Approximate values from a learned model for real and hypothetical materials (not first-principles results)

[ML-r2SCAN+rVV10 with HSE06 band edges] Cu (001) coating on BaWO4 (101): Schottky barrier height for electrons = 2.44 eV